Estimates, from a fitted model

compound | ML-estimated static dielectric constant
O6PrSr2Ta (C2/m) 29.8
BiLiO6Ti2 78
Nb0.05Zr0.95O2 26.1
CaO12Re3Tl 8.2
Ca2LaO6Ta 28.7
B10K6O21 4.95
K0.04Ba0.96O2 13.8
Ti0.75Sn0.25O2 47.2
Ca2Ge2O7Tb 11.9
O6Pr2SrTi 34.6
Ag2.4Na0.6P11 12.2
GaBiTe3 35.7
PbTi0.66Zr0.34O3 268
Yb0.12Lu1.88O3 12.7
RbMg0.9Zn0.1PO4 6.2
Hf0.03Zr0.97SiO4 11.6
YK2ClO2 9.5
PbSn0.6Ti0.4O3 690
MnS7Si2Sr2 9.6
B8CuDy2Se16 9.7
B3GdO10Sr4 10.7
SnPb3O8 17.6
Sr0.9Fe2.1O4 15.9
Mg4S9Ta2 16.8